Estimated by a model fitted to DFT

With estimated HSE06, we obtain for the Mo_Hf-Na_Hf complex in monoclinic HfO2 (remark: shallow levels aren't counted) a +2/+1 level relative to the VBM of 0.44 eV.